Predictions of a model fitted to DFT for real and hypothetical materials (not first-principles results)

Calculations on Al$_7$As$_3$ (Cmmm, orthorhombic) with ML-r2SCAN+rVV10 yield an ε$_2$ at 3 eV excluding the intraband (Drude) term of 19.5.
With ML-r2SCAN, we obtain for Sr$_2$Ge$_4$SbPd$_9$Pt$_7$ (Fmmm, orthorhombic) an ε$_2$ at 3 eV excluding the intraband (Drude) term of 12.0.
Calculations on Ca$_2$Zn$_2$Si$_3$ (C2/m, monoclinic) with ML-r2SCAN yield an ε$_2$ at 3 eV excluding the intraband (Drude) term of 18.5.
With ML-r2SCAN, we obtain for Cu$_2$Zn$_2$Au$_5$ (C2/m, monoclinic) an ε$_2$ at 3 eV excluding the intraband (Drude) term of 7.69.
Calculations on Na$_{12}$La$_4$HgAsPd$_{12}$ (P$\bar{3}$m1, trigonal) with ML-r2SCAN yield an ε$_2$ at 3 eV excluding the intraband (Drude) term of 8.9.
With ML-r2SCAN, we obtain for TiV8Rh2Au4N (R-3m) an ε$_2$ at 3 eV excluding the intraband (Drude) term of 17.0.
Calculations on SrCaAl$_4$ (F$\bar{4}$3m, cubic) with ML-r2SCAN yield an ε$_2$ at 3 eV excluding the intraband (Drude) term of 13.0.
Calculations on CsBa2La2Bi4 (Pbcn) with ML-r2SCAN+rVV10 yield an ε$_2$ at 3 eV excluding the intraband (Drude) term of 10.6.
Calculations on Ti2NbInC2 (P63/mmc) with ML-r2SCAN yield an ε$_2$ at 3 eV excluding the intraband (Drude) term of 14.1.
With ML-r2SCAN, we obtain for VPd$_2$Pt (I4/mmm, tetragonal) an ε$_2$ at 3 eV excluding the intraband (Drude) term of 19.9.
Calculations on V$_3$Cu$_{11}$Te$_4$F$_3$ (P$\bar{4}$m2, tetragonal) with ML-r2SCAN+rVV10 yield an ε$_2$ at 3 eV excluding the intraband (Drude) term of 10.8.
With ML-r2SCAN, we obtain for Sb$_4$S (P$\bar{4}$2$_1$c, tetragonal) an ε$_2$ at 3 eV excluding the intraband (Drude) term of 19.1.